Estimates for ideal, clean interfaces

Fe₃O₄(110) (Fd3̄m)/YPt₃(110) (Pm3̄m) by estimated r²SCAN+rVV10 → work of separation 3.09 J/m^2
LaCuO₃(112̄0) (R3̄c)/RbSmSe₂(101̄4) (R3̄m) by estimated r²SCAN+rVV10 (remark: this method failed a lab check: work of separation) → work of separation 1.19 J/m^2
ZrGeO₄(001) (I4₁/a)/K₂PtS₂(001) (Immm) by estimated r²SCAN+rVV10 → work of separation 0.59 J/m^2
Tl(101̄0) (P6₃/mmc)/Al(100) (Fm3̄m) by estimated r²SCAN+rVV10 → work of separation 1.12 J/m^2
VNi₃(101) (I4/mmm)/SiGe(110) (F4̄3m) by estimated r²SCAN+rVV10 (remark: this method failed a lab check: work of separation) → work of separation 4.5 J/m^2
NbPd₃(101) (I4/mmm)/ScGe(111) (Cmcm) by estimated r²SCAN+rVV10 → work of separation 2.99 J/m^2
Ni(110) (Fm3̄m)/AgBr(111) (Fm3̄m) by estimated r²SCAN+rVV10 (remark: this method failed a lab check: work of separation) → work of separation 1.65 J/m^2
TiO(201) (C2/m)/LaGa₂(101̄2) (P6/mmm) by estimated r²SCAN+rVV10 → work of separation 2.35 J/m^2
CsPbBr₃(010) (Pnma)/KNbO₃(100) (Amm2) by estimated r²SCAN+rVV10 → work of separation 0.56 J/m^2
R-3m Pt2Te3(0001) on Fm-3m TbAs(100) by estimated r²SCAN+rVV10 → work of separation 0.53 J/m^2
Ir(001) on top of AlF₃(011̄2) by estimated r²SCAN+rVV10 (remark: this method failed a lab check: a work of adhesion's change between two substrates) → work of separation 0.44 J/m^2
P-3m1 Pr2O2Se(01-11) on Pnnm CaBr2(110) by estimated r²SCAN+rVV10 → work of separation 0.42 J/m^2
P-3m1 TiTe2(0001) on P63/mmc Ru(0001) by estimated r²SCAN+rVV10 → work of separation 1.76 J/m^2
Ta₂GaC(0001) (P6₃/mmc)/GaN(112̄0) (P6₃mc) by estimated r²SCAN+rVV10 (remark: this method failed a lab check: work of separation) → work of separation 3.25 J/m^2
ThN(100) (Fm3̄m)/Sr₃V₂O₈(011̄5) (R3̄m) by estimated r²SCAN+rVV10 (remark: this method failed a lab check: work of separation) → work of separation 1.58 J/m^2
Fm-3m Co2FeAl(110) on Pmn21 AgCd2GaS4(100) by estimated r²SCAN+rVV10 (remark: this method failed a lab check: work of separation) → work of separation 1.79 J/m^2
Mg(101̄1) (P6₃/mmc)/AlGaN₂(100) (Pmc2₁) [wurtzite (11-20)] by estimated r²SCAN+rVV10 (remark: this method failed a lab check: work of separation) → work of separation 1.82 J/m^2
Pm-3m TbHg(100) on Ibam SiSe2(010) by estimated r²SCAN+rVV10 (remark: this method failed a lab check: work of separation) → work of separation 2.41 J/m^2
Ir₃Si(001) (I4/mcm)/PtCoO₂(0001) (R3̄m) by estimated r²SCAN+rVV10 → work of separation 5.76 J/m^2
CuAu(101) (P4/mmm)/In(001) (I4/mmm) by estimated r²SCAN+rVV10 → work of separation 1.84 J/m^2
LaGa₂(0001) (P6/mmm)/SrAg₅(0001) (P6/mmm) by estimated r²SCAN+rVV10 → work of separation 2.01 J/m^2
CuAu₃(110) (Pm3̄m)/AuZn(111) (Pm3̄m) by estimated r²SCAN+rVV10 → work of separation 2.65 J/m^2
P4/mmm TiAl(101) on R-3c IrF3(0001) by estimated r²SCAN+rVV10 (remark: this method failed a lab check: work of separation) → work of separation 4.26 J/m^2
R-3m RbTmO2(0001) on R-3m SmSI(0001) by estimated r²SCAN+rVV10 → work of separation 0.28 J/m^2
CoSi₂(110) (Fm3̄m)/TiRe(110) (Pm3̄m) by estimated r²SCAN+rVV10 → work of separation 4.82 J/m^2
HfTe₅(010) (Cmcm)/Cu₂S(102) (P4₃2₁2) by estimated r²SCAN+rVV10 (remark: this method failed a lab check: work of separation) → work of separation 0.44 J/m^2
Fe(100) (Im3̄m)/LaLuO₃(001) (Pnma) by estimated r²SCAN+rVV10 (remark: this method failed a lab check: work of separation) → work of separation 1.6 J/m^2
Al(111) on top of WSi₂(101) by estimated r²SCAN+rVV10 (remark: this method has passed no lab check, and failed one on pairs that react) → work of separation 2.45 J/m^2
Zr₅Te₄(100) (I4/m)/Nb₃Te(100) (Pm3̄n) by estimated r²SCAN+rVV10 → work of separation 1.42 J/m^2
Pnnm Pd2B(010) on Fd-3m C(100) by estimated r²SCAN+rVV10 (remark: this method failed a lab check: work of separation) → work of separation 4.31 J/m^2
YGe(010) (Cmcm)/Ni₃Sn₄(100) (C2/m) by estimated r²SCAN+rVV10 → work of separation 2.57 J/m^2
MgSiN₂(100) (Pna2₁)/Ca₂ZnN₂(110) (I4/mmm) by estimated r²SCAN+rVV10 → work of separation 1.2 J/m^2